Estimated by a model fitted to DFT

According to ML-estimated r2SCAN+rVV10, thorium mononitride (111) deposited on lanthanum dihydride (111) has a work of separation W_sep of 2.1 J/m². At the ML-estimated r2SCAN+rVV10 level, CsS(011) deposited on perovskite calcium stannate (100) shows a work of separation W_sep of 0.5 J/m². According to ML-estimated r2SCAN+rVV10, potassium triselenide (110) deposited on SnSb2Te4(0001) has a work of separation W_sep of 0.2 J/m². At the ML-estimated r2SCAN+rVV10 level, cadmium chloride (0001) deposited on digallium pentatelluride (100) shows a work of separation W_sep of 0.1 J/m². At the ML-estimated r2SCAN+rVV10 level, tetragonal germanium dioxide (110) deposited on cesium fluoride (100) shows a work of separation W_sep of 0.5 J/m². At the ML-estimated r2SCAN+rVV10 level, P-3m1 PtTe2(0001) on Pm-3m LaB6(111) shows a work of separation W_sep of 0.7 J/m². According to ML-estimated r2SCAN+rVV10, zirconium carbide (100) deposited on manganese antimonide (10-10) has a work of separation W_sep of 1.6 J/m². According to ML-estimated r2SCAN+rVV10, Fm-3m KBr(100) on P42/m PdS(001) has a work of separation W_sep of 0.5 J/m². According to ML-estimated r2SCAN+rVV10, lithium iodide (100) deposited on titanium dioxide (100) [P42/mnm] has a work of separation W_sep of 0.3 J/m². At the ML-estimated r2SCAN+rVV10 level, Pnma YCuS2(100) on Pbcn Rh2S3(100) shows a work of separation W_sep of 0.8 J/m². At the ML-estimated r2SCAN+rVV10 level, lutetium phosphate (110) deposited on rubidium selenide (111) shows a work of separation W_sep of 0.4 J/m². According to ML-estimated r2SCAN+rVV10, Nb3B2(111) deposited on magnesium fluoride (101) (remark: this method failed a lab check: work of separation) has a work of separation W_sep of 1.4 J/m². At the ML-estimated r2SCAN+rVV10 level, Pm-3m ScPd3(111) on Cmcm Fe3Al2Si4(010) shows a work of separation W_sep of 3.4 J/m². According to ML-estimated r2SCAN+rVV10, Fm-3m Ca(110) on P42/mnm MgF2(100) (remark: this method failed a lab check: work of separation) has a work of separation W_sep of 0.6 J/m². According to ML-estimated r2SCAN+rVV10, NbRh3(111) deposited on cubic zinc sulfide (110) (remark: this method failed a lab check: work of separation) has a work of separation W_sep of 1.9 J/m². At the ML-estimated r2SCAN+rVV10 level, Y4C5(010) deposited on tantalum diarsenide (20-1) shows a work of separation W_sep of 2.2 J/m².